Estimates for ideal, clean interfaces

When the PtS (101) (P42/mmc)/Sr3SiO (100) (Pnma) interface is calculated with estimated r2SCAN+rVV10, the separation work is 1.8 J/m^2.

When I4/mcm Mo2B(101) on R-3c LaAlO3(11-20) is calculated with estimated r2SCAN+rVV10 (remark: this method failed a lab check: work of separation), the separation work is 2.2 J/m^2.